ML-r2SCAN with HSE06 band edges gives a N-on-Se substitution (N_Se) in monoclinic Cu2CdSiTeSe3 [Cm, no. 8] (at the defect's most favorable μ limit) (remark: further charges may be stable) a formation energy with the Fermi level at midgap of 2.81 eV.
ML-r2SCAN with HSE06 band edges gives Cd vacancy in CaCdGe2O6 [C2/c] (in the growth that favours it most) (remark: further charges may be stable) a formation energy with the Fermi level at midgap of 3.05 eV.